Estimated by a model fitted to DFT

We ran ML-predicted r²SCAN+rVV10 on P63/mmc Be(10-10) on Fm-3m LuN(100) (remark: this method failed a lab check: work of separation) and found that its work of separation is 1.72 J/m^2.
We ran ML-predicted r²SCAN+rVV10 on ScSi (010) covered by hexagonal NbN (10-11) and found that its work of separation is 2.58 J/m^2.
We ran ML-predicted r²SCAN+rVV10 on LiRhO2 (0001) covered by Hf3Ge2 (100) (remark: this method failed a lab check: work of separation) and found that its work of separation is 2.58 J/m^2.
We ran ML-predicted r²SCAN+rVV10 on Ca3Ti2O7 (110) covered by Pt (111) (remark: this method failed a lab check: work of separation) and found that its work of separation is 1.16 J/m^2.
We ran ML-predicted r²SCAN+rVV10 on PdCu3 (111) covered by Cu3Au (100) and found that its work of separation is 3.48 J/m^2.
When ZrTe (10-11) covered by SmRh (110) is calculated with ML-predicted r²SCAN+rVV10, the work of separation is 2.43 J/m^2.
We ran ML-predicted r²SCAN+rVV10 on LaCuOS (101) covered by Re (0001) (remark: this method failed a lab check: work of separation) and found that its work of separation is 1.89 J/m^2.
When I4/mmm HfH2(112) on I4/mmm TiAl3(101) is calculated with ML-predicted r²SCAN+rVV10, the work of separation is 3.04 J/m^2.
We ran ML-predicted r²SCAN+rVV10 on TbMg (100) covered by HfIr3 (100) and found that its work of separation is 4.93 J/m^2.
When BaNb4O6 (100) covered by TiSi2 (001) [Fddd] is calculated with ML-predicted r²SCAN+rVV10, the work of separation is 3.18 J/m^2.
We ran ML-predicted r²SCAN+rVV10 on Cu3TaSe4 (100) covered by TiAl (001) (remark: this method failed a lab check: work of separation) and found that its work of separation is 2.66 J/m^2.
When TaN (10-11) [P-62m] covered by Ca (110) is calculated with ML-predicted r²SCAN+rVV10, the work of separation is 2.18 J/m^2.
When Y2SiO5 (10-1) covered by PtAl (111) is calculated with ML-predicted r²SCAN+rVV10 (remark: this method failed a lab check: work of separation), the work of separation is 1.24 J/m^2.
We ran ML-predicted r²SCAN+rVV10 on P4/mbm Mo3B2(100) on P-31c Ti3O(0001) and found that its work of separation is 5.14 J/m^2.
We ran ML-predicted r²SCAN+rVV10 on Pt2Ge (10-10) covered by LaH2 (110) and found that its work of separation is 2.54 J/m^2.
We ran ML-predicted r²SCAN+rVV10 on GaP (111)A covered by Pd3P2S8 (0001) and found that its work of separation is 0.27 J/m^2.
We ran ML-predicted r²SCAN+rVV10 on TiNiSn (110) covered by RuO2 (101) (remark: this method failed a lab check: work of separation) and found that its work of separation is 3.35 J/m^2.
When Pnma TlF3(101) on I41/a SrWO4(112) is calculated with ML-predicted r²SCAN+rVV10, the work of separation is 1.39 J/m^2.
When P42/mnm CoGa3(111) on P42/mnm FeGa3(111) is calculated with ML-predicted r²SCAN+rVV10 (remark: this method failed a lab check: work of separation), the work of separation is 2.44 J/m^2.
We ran ML-predicted r²SCAN+rVV10 on BeTe (100) covered by AgBr (100) and found that its work of separation is 0.8 J/m^2.
When a W (110) coating on B-terminated MgB2 (10−14) (aluminium diboride type) is calculated with ML-predicted r²SCAN+rVV10 (remark: this method has passed no lab check, and failed one on pairs that react), the work of separation is 3.55 J/m^2.
We ran ML-predicted r²SCAN+rVV10 on RbLaSe2 (0001) covered by CsS (010) and found that its work of separation is 0.17 J/m^2.
We ran ML-predicted r²SCAN+rVV10 on P4/mmm MnIr(110) on I4/mcm Ir3Si(001) and found that its work of separation is 5.85 J/m^2.
We ran ML-predicted r²SCAN+rVV10 on WP2 (021) covered by Au (111) and found that its work of separation is 1.63 J/m^2.